ML estimates for possibly hypothetical materials:

ML-r²SCAN predicts that Tb₄Fe₃B₆(100) (space group No. 12) has an adsorption energy E_ads of H at the r2SCAN level of -1.03 eV. ML-r²SCAN gives KGd(NH₂)₄ (space group No. 9) a hole mass of 7.4 m₀. ML-r²SCAN predicts that Mg₂PtZn₃(101̄1) (space group No. 166) has a vacuum work function of 3.71 eV. ML-r²SCAN+rVV10 predicts that a neutral missing hydrogen atom in La₄AuH₃ (space group No. 139) (H-rich) has a formation energy E_f of 1.33 eV. ML-r²SCAN predicts that a neutral missing zinc atom in ZnZrO₃ (space group No. 161) (Zn-rich) has a formation energy E_f of 6.27 eV. ML-r²SCAN+rVV10 predicts that Zr₂CrCoAs₂(213̄1) (space group No. 146) has a vacuum work function of 3.82 eV. ML-r²SCAN+rVV10 with HSE06 band edges gives trigonal TiS₂(0001) grown on rhombohedral Al₂O₃(0001), coincidence cell 2 a valence-band edge of TiS₂ above that of Al₂O₃ of 1.17 eV. ML-r²SCAN predicts that Sr₂As₂S₅ (space group No. 29) has a me* of 0.56 m₀. ML-r²SCAN, quasi-harmonic to first order predicts that LaMg₃Rh (space group No. 11) has a r2SCAN-calculated average linear thermal expansivity at T = 300 K of 15.6 ppm/°C. ML-HSE gives BaTaF₇(010) (space group No. 11) (from the bulk band edges) an ionization energy of 10.80 eV. ML-HSE predicts that Ag(O₂)₂F (space group No. 12) has a predicted electronic band gap of 2.21 eV. ML-r²SCAN with HSE06's shift gives amorphous Si81Fe12Al7 oxynitride with 25% N (remark: a learned potential made the glass; this method failed a lab check) a predicted band gap energy by the Tauc method of 4.46 eV. an ML model of a learned potential predicts that amorphous Sr0.39Ge0.37Ta0.18Ti0.06OxNy (N/(N+O) = 0.3) has a density (d) of 5.01 g/cm^3. ML-r²SCAN gives non-crystalline (SiO₂)₀.₉₀₇(Ta₂O₅)₀.₀₉₃ (remark: a learned potential made the glass) an energy of formation (E_form) of -2.93 eV/atom. an ML model of a dielectric-dependent hybrid with spin–orbit coupling gives the Ba₀.₅Sr₀.₅TiO₃/SrZr₀.₂₅Sn₀.₇₅O₃ heterojunction, coherently strained to (001)-oriented SrZrO₃ (remark: this method failed a lab check) a conduction-band edge of SrZr₀.₂₅Sn₀.₇₅O₃ above that of Ba₀.₅Sr₀.₅TiO₃ of 1.12 eV. ML-HSE gives Hf₅Ti₆Hg₃O₂₅ (space group No. 12) a clamped-ion dielectric permittivity ε(∞) of 4.87. ML-r²SCAN+rVV10 predicts that SrCaMgTe₃ (space group No. 164) has a hole mass of 0.68 m₀. ML-r²SCAN gives SrCu₉Zn₄ (space group No. 140) an intrinsic resistivity at 300 K of 11.1 uOhm cm. ML-GGA-PBEsol gives YBi₂IrO₈ (space group No. 65) an intrinsic resistivity at 300 K of 69 uOhm cm. ML-HSE predicts that potassium-site chromium in K₂SiS₄ (space group No. 15) (remark: further charges may be stable) has a (+1/0) charge transition level above the VBM of 1.46 eV. ML-HSE predicts that SrPrInS₄ (space group No. 62) (remark: 4f levels left out) has a predicted electronic band gap of 2.76 eV. ML-r²SCAN predicts that the (130) surface of Ti4VN4 (space group I4/m) has a vacuum work function of 2.92 eV. ML-r²SCAN with HSE06 band edges predicts that strontium-site lanthanum in SrBi₂Ta₂O₉ (space group No. 36) (in the growth that favours it most) (remark: further charges may be stable) has a midgap formation energy of -1.04 eV. ML-HSE06 with spin–orbit coupling gives the Zn₀.₄₃₇₅Cd₀.₃₁₂₅Mg₀.₂₅S₀.₁₂₅Te₀.₈₇₅/Al₀.₃₇₅Ga₀.₆₂₅Sb heterojunction, coherently strained to (001)-oriented GaSb (remark: this method failed a lab check) a conduction-band edge of Al₀.₃₇₅Ga₀.₆₂₅Sb above that of Zn₀.₄₃₇₅Cd₀.₃₁₂₅Mg₀.₂₅S₀.₁₂₅Te₀.₈₇₅ of 0.09 eV.